Estimates for ideal, clean interfaces

{"compound": "hexagonal Hf5Ge3(10-10) deposited on cubic aluminum arsenide (110)", "method": "ML-estimated r²SCAN+rVV10", "remark": "this method failed a lab check: work of separation", "work per unit area to separate the interface into two free surfaces [J m⁻²]": 2.35}
{"compound": "Pnnm PtO2(010) on P21/c Pb2O3(100)", "method": "ML-estimated r²SCAN+rVV10", "work per unit area to separate the interface into two free surfaces [J m⁻²]": 1.39}
{"compound": "cubic aluminum arsenide (110) deposited on orthorhombic Pb2OClF(010)", "method": "ML-estimated r²SCAN+rVV10", "work per unit area to separate the interface into two free surfaces [J m⁻²]": 0.75}
{"compound": "fcc rhodium(100) deposited on cubic LaRh2(111)", "method": "ML-estimated r²SCAN+rVV10", "work per unit area to separate the interface into two free surfaces [J m⁻²]": 3.68}
{"compound": "F-43m ZnS(110) on P213 RuSi(110)", "method": "ML-estimated r²SCAN+rVV10", "work per unit area to separate the interface into two free surfaces [J m⁻²]": 1.16}
{"compound": "P42/nmc ZrO2(100) on Pnnm PtO2(100)", "method": "ML-estimated r²SCAN+rVV10", "work per unit area to separate the interface into two free surfaces [J m⁻²]": 1.86}
{"compound": "tetragonal Hf3Si2(111) deposited on WC-type zirconium monotelluride (10-10)", "method": "ML-estimated r²SCAN+rVV10", "work per unit area to separate the interface into two free surfaces [J m⁻²]": 1.45}
{"compound": "tetragonal molybdenum disilicide (001) deposited on hexagonal manganese telluride (10-10)", "method": "ML-estimated r²SCAN+rVV10", "remark": "this method failed a lab check: work of separation", "work per unit area to separate the interface into two free surfaces [J m⁻²]": 0.94}
{"compound": "monoclinic tantalum diarsenide (10-1) deposited on tetragonal lithium hydroxide (001)", "method": "ML-estimated r²SCAN+rVV10", "remark": "this method failed a lab check: work of separation", "work per unit area to separate the interface into two free surfaces [J m⁻²]": 0.28}
{"compound": "orthorhombic platinum dioxide (010) deposited on orthorhombic Sr2PdO3(001)", "method": "ML-estimated r²SCAN+rVV10", "work per unit area to separate the interface into two free surfaces [J m⁻²]": 1.27}
{"compound": "rhodium(111) on a Ru-terminated ruthenium monosilicide (111) (caesium chloride type) substrate", "method": "ML-estimated r²SCAN+rVV10", "remark": "this method has passed no lab check, and failed one on pairs that react", "reversible work per unit area to separate the interface into two free surfaces [J m⁻²]": 4.02}
{"compound": "cubic calcium(100) deposited on orthorhombic iridium monosilicide (101)", "method": "ML-estimated r²SCAN+rVV10", "work per unit area to separate the interface into two free surfaces [J m⁻²]": 2.46}
{"compound": "orthorhombic Ti9Se2(010) deposited on cubic TmMg(110)", "method": "ML-estimated r²SCAN+rVV10", "work per unit area to separate the interface into two free surfaces [J m⁻²]": 2.26}
{"compound": "orthorhombic AuSn4(010) deposited on trigonal discandium carbide (01-11)", "method": "ML-estimated r²SCAN+rVV10", "work per unit area to separate the interface into two free surfaces [J m⁻²]": 1.8}
{"compound": "Fm-3m Cu(110) on Fm-3m Yb(111)", "method": "ML-estimated r²SCAN+rVV10", "work per unit area to separate the interface into two free surfaces [J m⁻²]": 2.72}
{"compound": "P213 PdGa(100) on Cmcm CaSO4(010)", "method": "ML-estimated r²SCAN+rVV10", "remark": "this method failed a lab check: work of separation", "work per unit area to separate the interface into two free surfaces [J m⁻²]": 0.37}